Properties predicted by machine learning for known or invented materials (not first-principles results):

Crystal  Symmetry  Method  Specific isochoric heat capacity cv at T = 298 K [J/g·K]
LaPbMn  Pnma  ML-r²SCAN  0.184
AgNa3O6Sn2  C2/m  ML-r²SCAN  0.486
CaMg3O10Sc4  Pmc2_1  ML-r2SCAN+U  0.759
C2Mn3Ta3W3Zr3  R3  ML-r²SCAN  0.198
Ag2MgS2Se2Si  C2  ML-r²SCAN  0.371
TiGe3Pb4S3O9  Cm  ML-r²SCAN  0.300
La4N2Se3  C2/m  ML-r²SCAN  0.251
CsCuP2S6  I4/mcm  ML-r²SCAN  0.477
CaMoO4  P21/c  ML-r²SCAN  0.572
In(ClO3)3  R-3  ML-r2SCAN+rVV10  0.610
Au5Ga3La2S10  R3m  ML-r²SCAN  0.254
O5SiSrTi  Pm  ML-r²SCAN  0.581